Surrogate-model predictions for known or invented materials (not simulated directly):

When CrCoPdGa (F-43m, #216) is calculated with ML-r2SCAN, the Drude plasma frequency is 3.06 eV.

We ran ML-r²SCAN+rVV10 on LaTiSb2 (P4/nmm) and found that its Drude plasma frequency is 2.81 eV.

We ran ML-r2SCAN on LaAuRh (Imm2, #44) and found that its Drude plasma frequency is 3.17 eV.

We ran ML-r2SCAN on SrLa3Ag3Sn9Te9 (C2/m, #12) and found that its Drude plasma frequency is 1.56 eV.

We ran ML-r2SCAN on Cs2AmNb2Si7 (Cmcm, #63) and found that its Drude plasma frequency is 1.91 eV.

When Zr2V2Cu3Pd (P4_2/mmc, #131) is calculated with ML-r2SCAN, the Drude plasma frequency is 2.38 eV.

We ran ML-r2SCAN on Y4AsSe3 (I4/mmm, #139) and found that its Drude plasma frequency is 5.19 eV.

When HfZrFeCu (Imm2, #44) is calculated with ML-r2SCAN, the Drude plasma frequency is 3.64 eV.